Surrogate-model predictions

Calculations on P4132 Mo3Al2C(110) on P6222 NbSi2(10-10) with ML-r2SCAN+rVV10 yield a work of separation of 3.93 J/m².
Calculations on Pm-3m HoRh(110) on I-42m Cu2CdSnS4(001) with ML-r2SCAN+rVV10 (remark: this method failed a lab check: work of separation) yield a work of separation of 2.12 J/m².